- ZrIr2/Si(111): ML-r2SCAN interface energy -0.14 J/m²